# Predictions of a model fitted to DFT for real and hypothetical materials

Pa1 Pb1 S3 Sb1 (space group R32, no. 155), (10-10) face, from the bulk band edges by ML-r²SCAN -> ionization energy 4.9 eV
LaSc3(BO3)4 (lanthanum scandium borate) (space group P-1, no. 2), (1-12) face, from the bulk band edges by ML-HSE06 -> ionization energy 7.8 eV
Na2CdSiSe3S (space group P21/m), (100) surface, from the bulk band edges by ML-HSE06 -> ionization energy 5.9 eV
Bi2Te3 (bismuth(III) telluride) (space group Pnma, no. 62), (201) face, from the bulk band edges by ML-HSE06 -> ionization energy 5.3 eV